Calculated results with some random noise added

Crystal  Space group  System  Method  Remark  Result
monoclinic zirconium dioxide  P21/c  Cl_O-Y_Zr associate  approximate HSE06  the host may rearrange around Cl_O–Y_Zr(+2); the host may rearrange around Cl_O(+3)  association energy (positive = bound) for Cl_O^{3+} + Y_Zr^{1-} ⇌ (Cl_O–Y_Zr)^{2+} 0.93 eV
monoclinic hafnia  -  Si_Hf-Zr_Hf associate  approximate HSE06  -  association energy (positive = bound) for Fermi level at the host's own trapped hole's level -0.07 eV